Estimates from a network trained on simulations (not calculations):

- crystalline Hf3MoN4/a-HfSiO4 stack: ML-r2SCAN (remark: a learned potential made the glass; this method failed a lab check) effective work function 4.91 eV